Estimated by a model fitted to DFT

B4 ZnO, Be on Zn's site next to Cu on Zn's site by ML-predicted HSE06 → neutral binding energy 0.12 eV
monoclinic ZrO2, F substituting for O next to one Lu atom in place of a host Zr atom by ML-HSE06 → binding energy of the complex formed via F_O(+1) + Lu_Zr(-1) → F_O–Lu_Zr(0) 0.43 eV
CaF2 (space group Fm-3m), C_F-Si_Ca pair by ML-HSE06 → binding energy for E_F pinned at the conduction band's bottom 0.91 eV
α-quartz SiO2, B_Si-N_i pair by ML-predicted HSE06 → fixed-charge binding energy for B_Si(-1) + N_i(-1) → B_Si–N_i(-2) -1.04 eV